Machine-learning estimates, not calculations

interface between Co(0001) and rutile-type SiO2(110) | ML-predicted r2SCAN+rVV10 (remark: this method failed a lab check: a work of adhesion's change between two substrates) | work of separation W_sep 1.2 J/m²
C11b TaNi2(110) on a tetragonal Hf3Si2(111) substrate | ML-predicted r2SCAN+rVV10 | work of separation W_sep 4 J/m²
cubic LaMg(110) on a tetragonal Cs2HgO2(110) substrate | ML-predicted r2SCAN+rVV10 (remark: this method failed a lab check: work of separation) | work of separation W_sep 2.4 J/m²
hexagonal LiPd(10-11) on a cubic Ag2O(110) substrate | ML-predicted r2SCAN+rVV10 (remark: this method failed a lab check: work of separation) | work of separation W_sep 2.5 J/m²
tetragonal Nb3B2(100) on a trigonal SrMg2Sb2(10-11) substrate | ML-predicted r2SCAN+rVV10 (remark: this method failed a lab check: work of separation) | work of separation W_sep 1.7 J/m²
cubic ZrB12(100) on a B1 ThSe(100) substrate | ML-predicted r2SCAN+rVV10 | work of separation W_sep 2.5 J/m²
Fm-3m Au(110) on R-3m RbLaSe2(10-14) | ML-predicted r2SCAN+rVV10 (remark: this method failed a lab check: work of separation) | work of separation W_sep 0.9 J/m²
face-centered cubic Al(100) on a hexagonal LaGa2(10-12) substrate | ML-predicted r2SCAN+rVV10 | work of separation W_sep 1.8 J/m²
I4/mmm VNi3(001) on R-3c ScBO3(10-14) | ML-predicted r2SCAN+rVV10 (remark: this method failed a lab check: work of separation) | work of separation W_sep 1.4 J/m²
I4/mmm HfH2(101) on I4/mmm NbPd3(001) | ML-predicted r2SCAN+rVV10 | work of separation W_sep 3.3 J/m²
hexagonal TiB2(10-12) on a TaN(11-20) (P-62m) substrate | ML-predicted r2SCAN+rVV10 | work of separation W_sep 3.2 J/m²
cubic RhSi(100) on a face-centered cubic Al(100) substrate | ML-predicted r2SCAN+rVV10 | work of separation W_sep 2.6 J/m²
orthorhombic YGe3(010) on a rhombohedral Sr2NBr(0001) substrate | ML-predicted r2SCAN+rVV10 (remark: this method failed a lab check: work of separation) | work of separation W_sep 0.7 J/m²
cubic CoSi2(110) on a rhombohedral NaLuS2(10-14) substrate | ML-predicted r2SCAN+rVV10 (remark: this method failed a lab check: work of separation) | work of separation W_sep 0.9 J/m²
I4/mmm In(110) on Pnnm RuSb2(010) | ML-predicted r2SCAN+rVV10 (remark: this method failed a lab check: work of separation) | work of separation W_sep 1.4 J/m²
P42/mnm Ti2N(110) on I41/amd GdVO4(100) | ML-predicted r2SCAN+rVV10 (remark: this method failed a lab check: work of separation) | work of separation W_sep 3 J/m²
orthorhombic Au2O3(110) on a hexagonal BN(0001) substrate | ML-predicted r2SCAN+rVV10 | work of separation W_sep 0.6 J/m²
orthorhombic Nb5B6(010) on a cubic HfPdSn(100) substrate | ML-predicted r2SCAN+rVV10 (remark: this method failed a lab check: work of separation) | work of separation W_sep 3.3 J/m²
Pm-3m FeNi3(110) on F-43m InP(110) | ML-predicted r2SCAN+rVV10 (remark: this method failed a lab check: work of separation) | work of separation W_sep 2.9 J/m²
orthorhombic SiSe2(110) on a tetragonal ZnSnAs2(100) substrate | ML-predicted r2SCAN+rVV10 | work of separation W_sep 0.2 J/m²
tetragonal Mo5Si3(110) on a scheelite-type SrZnF4(112) substrate | ML-predicted r2SCAN+rVV10 (remark: this method failed a lab check: work of separation) | work of separation W_sep 1.3 J/m²
cubic TiC(100) on a hexagonal NbN(10-12) substrate | ML-predicted r2SCAN+rVV10 | work of separation W_sep 3.9 J/m²
Pnma SrRuO3(010) on R-3m CdCN2(01-12) | ML-predicted r2SCAN+rVV10 (remark: this method failed a lab check: work of separation) | work of separation W_sep 1.4 J/m²
P4/mmm NbRu(101) on F-43m CdS(100) | ML-predicted r2SCAN+rVV10 (remark: this method failed a lab check: work of separation) | work of separation W_sep 2.3 J/m²
Pm-3m YZn(110) on Fd-3m ZnRh2O4(110) | ML-predicted r2SCAN+rVV10 (remark: this method failed a lab check: work of separation) | work of separation W_sep 4.6 J/m²
Fd-3m ScNi2(111) on P6/mmm NbAu2(10-10) | ML-predicted r2SCAN+rVV10 | work of separation W_sep 4.5 J/m²
rhombohedral RhF3(01-12) on a trigonal Cs2PtC2(11-20) substrate | ML-predicted r2SCAN+rVV10 | work of separation W_sep 1.4 J/m²
interface between Cu(111) and YB2(10−11) | ML-predicted r2SCAN+rVV10 (remark: this method has passed no lab check, and failed one on pairs that react) | work of separation W_sep 2.8 J/m²
B1 NdS(100) on a pyrite-type PdAs2(100) substrate | ML-predicted r2SCAN+rVV10 | work of separation W_sep 1.6 J/m²
tetragonal MoSi2(101) on a CsCl-type TiTc(100) substrate | ML-predicted r2SCAN+rVV10 | work of separation W_sep 5.2 J/m²
cubic BaMoO3(110) on an orthorhombic AuSn4(001) substrate | ML-predicted r2SCAN+rVV10 | work of separation W_sep 0.8 J/m²
P6/mmm FeSn(0001) on P63/m LaBr3(10-10) | ML-predicted r2SCAN+rVV10 (remark: this method failed a lab check: work of separation) | work of separation W_sep 0.4 J/m²